Values estimated by a neural network for materials that may not exist (not calculations)

ML-DFT (r2SCAN) run on η-Mo6Co6C finished: mean linear thermal expansion at 300 K = 7.8 ppm/K
ML-r2SCAN with HSE06's shift run on Si0.91K0.09O1.865 glass (remark: a learned potential made the glass; this method failed a lab check) finished: estimated Tauc gap = 7.41 eV
ML-r2SCAN+rVV10 run on bilayer LaTe2S (remark: this method failed a lab check) finished: work of separation = 0.381 J/m²
ML-DFT (r2SCAN) run on amorphous SiO2/HfO2 with an oxide layer of 75% Zr and 25% Sc (remark: a learned potential made the glass; this method failed a lab check; the HfO2 is largely crystalline) finished: threshold shift = -0.087 V
ML-r2SCAN+rVV10 with HSE06 band edges run on Cs2SnCl6(110) deposited on Ga2AsP(112) [zincblende (110)] finished: valence offset (film less substrate) = -3.23 eV
ML-r2SCAN+U run on GaCrMo2O8 (Cmm2, orthorhombic) finished: electron effective mass = 2.57 m_e
ML-r2SCANh run on Mg3Al3SbSi2O14 (P321, trigonal) finished: formation energy = -2.92 eV/atom
ML-r2SCAN+rVV10 run on Ni(111) coating on MoSi-terminated Mo3Si(001) (A15 structure) (remark: this method failed a lab check) finished: work of separation = 4.28 J/m²
ML-r2SCAN+rVV10 run on TeSnBr6 (P2_1/c, monoclinic) (remark: without LO-TO splitting) finished: highest zone-center phonon = 222 cm-1
ML-DFT (r2SCAN) run on V2GaSi (P2_1/m, monoclinic) finished: plasma frequency = 2.59 eV
ML-DFT (r2SCAN) run on SrPtAl3 (I4mm) finished: shear modulus = 41.1 GPa
ML-hybrid DFT (HSE06) run on CuIn3P2Te2 (P-4m2, tetragonal), Sn on the In site (Sn(In)) (remark: further charges may be stable) finished: transition level above valence band (+1/0) = 0.81 eV
ML-r2SCAN+U run on CdGaMoO4 (R3m, rhombohedral) finished: electron effective mass = 0.30 m_e
ML-r2SCAN+U run on PdGeO(PO4)2 (P4/ncc, tetragonal), neutral Pd-site vacancy (V(Pd)), under palladium-rich conditions finished: formation energy = 6.84 eV
ML-DFT (r2SCAN) run on TiRe deposited on ZnS(001) finished: interface energy = 0.33 J/m²
ML-HSE06 with spin–orbit coupling run on Al0.5Ga0.5Sb/In0.0625Ga0.9375Sb on InP(001) (remark: this method failed a lab check) finished: electron barrier from the first layer into the second = -0.08 eV
ML-r2SCAN+rVV10 run on Ac4N2Te2S (P-1, triclinic) finished: hole mass = 0.84 m_e
ML-r2SCAN+rVV10 run on NiAs (P2_12_12_1, orthorhombic) (remark: without LO-TO splitting) finished: highest zone-center phonon = 291 cm-1
ML-r2SCAN+rVV10 with HSE06 band edges run on P63/mmc Mo2GaC(0001) on Fm-3m NaBr(100) (remark: this method failed a lab check) finished: electron barrier = 0.93 eV
ML-r2SCAN+rVV10 with HSE06 band edges run on Cu2CdGeTe4(103) deposited on Nb2Se9(010) finished: valence offset (film less substrate) = 0.50 eV
ML-hybrid DFT (HSE06) run on ordered Ga2Te1.75Se0.25S (I-4m2, tetragonal) finished: estimated band gap = 1.81 eV
ML-hybrid DFT (HSE06) run on Ba3Hf4O11 (P-1, triclinic) finished: electronic permittivity = 3.83
ML-DFT (r2SCAN) run on LaNiPdP2 (P4/nmm, tetragonal) finished: shear modulus = 67 GPa
ML-HSE06 with spin–orbit coupling run on Al0.125Ga0.875As0.9375P0.0625/AlxGa1−xAs (x = 0.4375) heterojunction, pseudomorphic on GaAs(001) (remark: this method failed a lab check) finished: electron barrier from the first layer into the second = 0.25 eV
ML-DFT (r2SCAN) run on C3H4LiN7O (P-1, triclinic) finished: electronic permittivity by r2SCAN = 2.70
ML-DFT (r2SCAN) run on GeHfZnOxNy glass (Ge:Hf:Zn = 54:29:17, O:N = 85:15) (remark: a learned potential made the glass) finished: static dielectric constant = 12.7
ML-r2SCAN+U run on V4SnH2Ge4B2O18 (P-1, triclinic) (remark: without LO-TO splitting) finished: highest zone-center phonon = 3080 cm-1
ML-r2SCAN+rVV10 run on RuB2(001) on top of YbHg(100) (remark: this method failed a lab check) finished: work of separation = 3.20 J/m²
ML-DFT (r2SCAN) run on Ba2TmTaO6 (C2/m) finished: bulk modulus = 154 GPa
an ML model of the study of adsorption in HSE06+D4 (starting from r2SCAN's structures) run on Sc7NbN8 (Fm-3m), (111) surface finished: adsorption energy of H by HSE06+D4 = -1.44 eV
ML-r2SCAN+rVV10 run on ZnF2(101) on top of LaBO3(011) (remark: this method failed a lab check) finished: work of separation = 0.86 J/m²
ML-DFT-PBEsol run on ReB2 (P63/mmc) finished: shear modulus = 249 GPa